Predictions of a model fitted to DFT for materials that may not exist.

crystal	space group	functional	rms Fermi velocity [×10⁵ m/s]
SrCaY2Mg8Pd2	P42/mnm	ML-r²SCAN	4.4
Yb6Mn2CoSe8S4	#148	ML-r²SCAN+rVV10	0.62